Formula	Symmetry	Case	Theory	Surface energy [J m-2]
Sc4SbTe3	Amm2	(130) surface	ML-r2SCAN+rVV10	0.69